Task: estimate the ML-r2SCAN with HSE06 band edges result for MgY/GaSb (110) (remark: this method failed a lab check).
Answer: Schottky barrier Φ_n 0.29 eV

Task: estimate the ML-r2SCAN with HSE06 band edges result for ZrNi2Si2/ZnSe (001) (remark: this method failed a lab check).
Answer: Schottky barrier Φ_n 1.15 eV

Task: estimate the ML-r2SCAN with HSE06 band edges result for TiSb2/AlGaAs2 (001) (remark: this method failed a lab check).
Answer: Schottky barrier Φ_n 0.90 eV

Q: What does ML-r2SCAN with HSE06 band edges give for PtZn on 4H-SiC(000-1) (remark: this method failed a lab check)?
A: The Schottky barrier Φ_n is 1.17 eV.

Q: What does ML-r2SCAN with HSE06 band edges give for AuPb2/Si (100), with W segregation (remark: this method failed a lab check)?
A: The Schottky barrier Φ_n is 0.62 eV.

Q: What does ML-r2SCAN with HSE06 band edges give for PtSb/β-Ga2O3 (100) (remark: this method failed a lab check)?
A: The Schottky barrier Φ_n is 0.96 eV.

Task: estimate the ML-r2SCAN with HSE06 band edges result for MnB/CdSe (0001) (remark: this method failed a lab check).
Answer: Schottky barrier Φ_n -0.33 eV

Task: estimate the ML-r2SCAN with HSE06 band edges result for PdTe/AlN (10-10) (remark: this method failed a lab check).
Answer: Schottky barrier Φ_n 3.10 eV

Q: What does ML-r2SCAN with HSE06 band edges give for YB2/AlSb (110) (remark: this method failed a lab check)?
A: The Schottky barrier Φ_n is 0.92 eV.

Q: What does ML-r2SCAN with HSE06 band edges give for YRh2/ZnO (000-1) (remark: this method failed a lab check)?
A: The Schottky barrier Φ_n is -0.08 eV.

Q: What does ML-r2SCAN with HSE06 band edges give for Pt2Ge/4H-SiC (0001) (remark: this method failed a lab check)?
A: The Schottky barrier Φ_n is 1.76 eV.

Q: What does ML-r2SCAN with HSE06 band edges give for Zr2Ga/diamond (111) (remark: this method failed a lab check)?
A: The Schottky barrier Φ_n is 4.03 eV.

Q: What does ML-r2SCAN with HSE06 band edges give for Bi/GaN (000-1) (remark: this method failed a lab check)?
A: The Schottky barrier Φ_n is 1.64 eV.

Q: What does ML-r2SCAN with HSE06 band edges give for YIn3/InAs (100) (remark: this method failed a lab check)?
A: The Schottky barrier Φ_n is -0.72 eV.

Task: estimate the ML-r2SCAN with HSE06 band edges result for Pd3Sn/ZnO (000-1) (remark: this method failed a lab check).
Answer: Schottky barrier Φ_n 0.44 eV

Q: What does ML-r2SCAN with HSE06 band edges give for Ta3B4/O-terminated diamond (100) (remark: this method failed a lab check)?
A: The Schottky barrier Φ_n is 3.72 eV.

Task: estimate the ML-r2SCAN with HSE06 band edges result for YPb2/InGaP2 (001) (remark: this method failed a lab check).
Answer: Schottky barrier Φ_n 0.55 eV

Task: estimate the ML-r2SCAN with HSE06 band edges result for Hf2Si/Ge (100) (remark: this method failed a lab check).
Answer: Schottky barrier Φ_n 0.49 eV

Task: estimate the ML-r2SCAN with HSE06 band edges result for TiB2/3C-SiC (100) (remark: this method failed a lab check).
Answer: Schottky barrier Φ_n 0.32 eV

Task: estimate the ML-r2SCAN with HSE06 band edges result for NbZn3 on Ge(001) (remark: this method failed a lab check).
Answer: Schottky barrier Φ_n 0.53 eV

Q: What does ML-r2SCAN with HSE06 band edges give for HfIr3 on GaAs(001) (remark: this method failed a lab check)?
A: The Schottky barrier Φ_n is 0.56 eV.

Q: What does ML-r2SCAN with HSE06 band edges give for YIr2 on β-Ga2O3(001) (remark: this method failed a lab check)?
A: The Schottky barrier Φ_n is 0.19 eV.

Task: estimate the ML-r2SCAN with HSE06 band edges result for LaPb3/AlN (0001) (remark: this method failed a lab check).
Answer: Schottky barrier Φ_n 2.32 eV

Q: What does ML-r2SCAN with HSE06 band edges give for VB2/BeTe (110) (remark: this method failed a lab check)?
A: The Schottky barrier Φ_n is 1.65 eV.